According to ML-r2SCAN with HSE06 band edges, the PtSb–Ga2AsSb(110) interface (remark: this method failed a lab check) has an n-SBH of 0.23 eV. According to ML-r2SCAN with HSE06 band edges, ScGe on Si(110), with segregated Ge (remark: this method failed a lab check) has an n-SBH of 0.37 eV. At the ML-r2SCAN with HSE06 band edges level, the nickel monosilicide–AlGaN2(10-10) interface (remark: this method failed a lab check) shows an n-SBH of 1.60 eV. According to ML-r2SCAN with HSE06 band edges, the MgLa–aluminum nitride (000-1) interface (remark: this method failed a lab check) has an n-SBH of 2.02 eV. At the ML-r2SCAN with HSE06 band edges level, the Ti2Pd3–β-Ga2O3(100) interface (remark: this method failed a lab check) shows an n-SBH of 0.24 eV. At the ML-r2SCAN with HSE06 band edges level, the Zr3Ga2–4H-SiC(0001) interface (remark: this method failed a lab check) shows an n-SBH of 0.91 eV. According to ML-r2SCAN with HSE06 band edges, the Au2Bi–germanium(001) interface (remark: this method failed a lab check) has an n-SBH of 0.63 eV. At the ML-r2SCAN with HSE06 band edges level, BeCu on O-terminated diamond(110) (remark: this method failed a lab check) shows an n-SBH of 3.22 eV. According to ML-r2SCAN with HSE06 band edges, the Yb3Si5–O-terminated diamond(111) interface (remark: this method failed a lab check) has an n-SBH of 3.50 eV. At the ML-r2SCAN with HSE06 band edges level, the ZrGa–AlGaN2(0001) interface (remark: this method failed a lab check) shows an n-SBH of 1.00 eV. According to ML-r2SCAN with HSE06 band edges, the titanium monosulfide–O-terminated diamond(110) interface (remark: this method failed a lab check) has an n-SBH of 3.04 eV. According to ML-r2SCAN with HSE06 band edges, the MoRh3–Ga2AsSb(001) interface (remark: this method failed a lab check) has an n-SBH of 0.20 eV.